monoclinic Cu4FeMgO8 [#9] | ML-r²SCAN | static k value: 18.7
Bi16MoSb15Te48 [Cm] | ML-HSE06 | predicted electronic band gap: 0.65 eV
BaSrCaMg [P4mm] | ML-PBEsol + SOC | electrical resistivity at 300 K: 47 μΩ cm
bilayer TiTeSe | ML-r2SCAN+rVV10 (remark: this method failed a lab check) | work of separation: 0.331 J m-2